These calculated values have been blurred a little, so none is exact

## BeO (P63mc), H migration by the interstitial mechanism, wurtzite, charge -1
approximate r2SCAN results
migration barrier (within the (0 0 1) plane): 1.47 eV

## rutile GeO2, Ni interstitial [+2], unpaired electrons: 2
approximate r2SCAN results
remark: By the program's test, r2SCAN's top is a crossing of two electronic states, and not a smooth saddle
migration barrier (along [0 0 1]): 0.98 eV